Estimates, from a fitted model

compound | ML-estimated band gap [eV]
BaSi2Se5 | 2.98
Na2Ge2Hg3Se8 | 2.02
MnLa4S7 | 2.21
SbPtS6 | 1.53
CH5N2SnCl3 | 3.42
Cl3Mn4P2 | 2.05
Ag2TiCu2S4 | 1.65
orthorhombic CsTaS2O7 (No. 63) | 4.44